Predictions of a model fitted to DFT for real and hypothetical materials

[ML-r2SCAN meta-GGA] Yb2RbF7 (space group Cmmm): DOS effective mass m*_DOS (holes) = 19.1 m₀
[ML-r2SCAN+rVV10] Au2Ag3Cs5I30 (space group P-1): DOS effective mass m*_DOS (holes) = 2.63 m₀
[ML-r2SCAN+rVV10] Sn14H14N12O6Re (space group P-1): DOS effective mass m*_DOS (holes) = 5.8 m₀
[ML-r2SCAN meta-GGA] Rb3TbGe3O8(OH)2 (space group Pnma): DOS effective mass m*_DOS (holes) = 14.6 m₀
[ML-r2SCAN+U] ScGaBi2O6 (space group R3): DOS effective mass m*_DOS (holes) = 8.2 m₀
[ML-r2SCAN+rVV10] ordered CaSe0.5S0.5 (space group P63/mmc): DOS effective mass m*_DOS (holes) = 0.99 m₀
[ML-r2SCAN meta-GGA] Mo3InMgKO12 (space group P-1): DOS effective mass m*_DOS (holes) = 12.5 m₀
[ML-r2SCAN+U] NiAg2SrF6 (space group P-4m2): DOS effective mass m*_DOS (holes) = 10.9 m₀